Estimates from a network trained on simulations for real and hypothetical materials:

compound, symmetry, system, theory, result
Ba₂MgSc₃Sn₄, "P4̄m2, no. 115", -, ML-DFT-r2SCAN, ρ·λ 46.4 ×10⁻¹⁶ Ω m²
Mn₂Zr₃O₈, "C2/m, no. 12", -, ML-r2SCAN+U and HSE06, wavenumber ν̃ of the most intense IR line 302 cm⁻¹
LaVO4, P2/c, -, ML-DFT-r2SCAN, phonon zero-point energy E_ZP 68.2 meV per atom
Pd2TmSe6, Pmma, -, ML-DFT-r2SCAN, width of the hyperbolic region 0.299 eV
Tl₂YCeS₄, "P2/m, no. 10", -, ML-r2SCAN+rVV10 shifted to the HSE06 gap, long-wavelength refractive-index anisotropy 0.035
La4Ga, I4/m, -, ML-DFT-r2SCAN, elastic stiffness C44 21.7 GPa
magnesium dioxide, "Pa3̄, no. 205", 300 K, ML-DFT-r2SCAN, phonon frequency below which 90% of the heat is carried 338 cm⁻¹
RbCaMnNi₂Cl₄F₅, "P1, no. 1", -, ML-r2SCAN+U+rVV10, density-of-states mass m_d* for holes 6.9 m₀
YCuS₂, "Pnma, no. 62", -, ML-DFT-r2SCAN, energy separation ΔE to the next valence band 0.001 eV
RbSmS₂, "R3̄m, no. 166", -, ML-r2SCAN shifted to the HSE06 gap, Abbe number V_d 14.6
BaLiMg₃P₃, "P4̄3m, no. 215", 300 K, ML-DFT-r2SCAN, median phonon mean free path for heat conduction 27.1 nm
RbSr(CO3)I, Cmc21, -, ML-DFT-r2SCAN, "maximum effective transverse piezoelectric coefficient e_31,f 0.054 C/m²"